Predictions of a model fitted to DFT for real and hypothetical materials (not simulated directly):

## Y6Mg2Au (P-3m1)
ML-DFT-r2SCAN results
longitudinal sound speed: 3.89 km/s

## La2AuGe3 (Imm2)
ML-DFT-r2SCAN results
longitudinal sound speed: 4.09 km/s

## Ba3Pd4Zn2 (C2/m)
ML-DFT-r2SCAN results
longitudinal sound speed: 3.22 km/s

## Ag2BiAlSe4 (I-4)
ML-r²SCAN+rVV10 results
longitudinal sound speed: 3.07 km/s